Learned estimates of DFT results for materials that may not exist (not simulated directly)

K2V6CrFe2Ag4O23 (space group P-1) by ML-r2SCAN+U -> phonon contribution to the Helmholtz free energy (T = 200 K) 49.1 meV atom⁻¹
HgIn2GeP4 (space group P-42m) by ML-r2SCAN+rVV10 -> stiffness matrix element C66 42.0 GPa
Al0.4375Ga0.5625As0.6875P0.3125–AlAs heterointerface, strained to InP (001) by ML-HSE06+SOC -> predicted band gap E_g of AlAs 1.66 eV
RaSm2Ta6O19 (space group C2/m), for T = 300 K by ML-r2SCAN -> median lifetime of heat-carrying phonons 7.5 ps
CsInSe2 (space group P21) by ML-HSE06 -> predicted smallest direct gap including spin–orbit coupling (SOC) 2.55 eV
Ti3SnC2 (space group P63/mmc) by ML-r2SCAN -> maximum plasma frequency 4.33 eV
SrLaZn (space group I4mm) by ML-r2SCAN -> calculated density 4.76 g/cm3
LuGdO3 (space group Imma) by ML-PBE0 -> calculated density 8.75 g/cm3
Mg2RhIr (space group P-6) by ML-r2SCAN -> predicted E_g^SOC 0.00 eV
Na4FeAlTa2O10 (space group Cc) by ML-r2SCAN -> elastic modulus (E) 187 GPa
Ti2NiRuSb2 (space group I-42d) by ML-HSE06 -> optical reflectivity at photon energies below E_g 0.385
Fe2GeTe2 (space group C2/m) by ML-r2SCAN -> Debye temp. (from avg. phonon frequency) 269 K